# Machine-learning estimates for possibly hypothetical materials (not calculations)

Task: estimate the ML-r2SCAN shifted to the HSE06 gap result for tetragonal K2RuF6 [#128].
Answer: α at 589 nm (direct transitions only) 0 per μm

Q: What does ML-r2SCAN+rVV10 shifted to the HSE06 gap give for Sr2Cd3Ag10S5I4Cl6 [P21/c]?
A: The α at 589 nm (direct transitions only) is 0 per μm.

Task: estimate the ML-r2SCAN+rVV10 shifted to the HSE06 gap result for monoclinic Dy4N2Se3 [#14].
Answer: α at 589 nm (direct transitions only) 0 per μm

Task: estimate the ML-r2SCAN+U shifted to the HSE06 gap result for monoclinic CaNiO(PO4) [#15].
Answer: α at 589 nm (direct transitions only) 14 per μm

Q: What does ML-r2SCAN shifted to the HSE06 gap give for Ca5Sn2P6 [Pbam]?
A: The α at 589 nm (direct transitions only) is 6 per μm.

Q: What does ML-r2SCAN+rVV10 shifted to the HSE06 gap give for triclinic Sb8H11Cl2NPtSe [#2]?
A: The α at 589 nm (direct transitions only) is 7 per μm.

Q: What does ML-r2SCAN shifted to the HSE06 gap give for monoclinic CsSr(Sb3)3 [#15]?
A: The α at 589 nm (direct transitions only) is 30 per μm.

Task: estimate the ML-r2SCAN shifted to the HSE06 gap result for orthorhombic BaCdF4 [#36].
Answer: α at 589 nm (direct transitions only) 0 per μm

Task: estimate the ML-r2SCAN+U shifted to the HSE06 gap result for monoclinic SrCaNiTeO6 [#14].
Answer: α at 589 nm (direct transitions only) 0 per μm

Task: estimate the ML-r2SCAN shifted to the HSE06 gap result for Ca2Nb2O7 [Cmc21].
Answer: α at 589 nm (direct transitions only) 0 per μm

Q: What does ML-r2SCAN+U shifted to the HSE06 gap give for Sn5FO8 [F-43m]?
A: The α at 589 nm (direct transitions only) is 4 per μm.

Q: What does ML-r2SCAN+rVV10 shifted to the HSE06 gap give for orthorhombic UO2Cl [#63]?
A: The α at 589 nm (direct transitions only) is 0 per μm.

Q: What does ML-r2SCAN shifted to the HSE06 gap give for C2La2O7 [Fd-3m]?
A: The α at 589 nm (direct transitions only) is 0 per μm.

Q: What does ML-r2SCAN shifted to the HSE06 gap give for monoclinic CaMg3F8 [#8]?
A: The α at 589 nm (direct transitions only) is 0 per μm.

Q: What does ML-r2SCAN+rVV10 shifted to the HSE06 gap give for tetragonal Y2Zn2HgTe6 [#122]?
A: The α at 589 nm (direct transitions only) is 4 per μm.

Task: estimate the ML-r2SCAN+rVV10 shifted to the HSE06 gap result for triclinic Sn3O4F4 [#2].
Answer: α at 589 nm (direct transitions only) 0 per μm

Task: estimate the ML-r2SCAN shifted to the HSE06 gap result for Cd2NdAlO5 [Cmc21].
Answer: α at 589 nm (direct transitions only) 0 per μm

Q: What does ML-r2SCAN shifted to the HSE06 gap give for orthorhombic GaSiAs3 [#62]?
A: The α at 589 nm (direct transitions only) is 12 per μm.

Task: estimate the ML-r2SCAN shifted to the HSE06 gap result for Ca2GdRuO6 [C2/m].
Answer: α at 589 nm (direct transitions only) 0 per μm

Task: estimate the ML-r2SCAN+rVV10 shifted to the HSE06 gap result for trigonal H28C29N5ClO3 [#143].
Answer: α at 589 nm (direct transitions only) 0 per μm

Q: What does ML-r2SCAN+rVV10 shifted to the HSE06 gap give for Tb7ScBr12 [R3m]?
A: The α at 589 nm (direct transitions only) is 22 per μm.

Q: What does ML-r2SCAN shifted to the HSE06 gap give for triclinic AgS [#2]?
A: The α at 589 nm (direct transitions only) is 21 per μm.

Q: What does ML-r2SCAN shifted to the HSE06 gap give for monoclinic BaMnO(AsO4) [#15]?
A: The α at 589 nm (direct transitions only) is 0 per μm.

Task: estimate the ML-r2SCAN shifted to the HSE06 gap result for monoclinic Ba2MoO3(SeO3) [#14].
Answer: α at 589 nm (direct transitions only) 0 per μm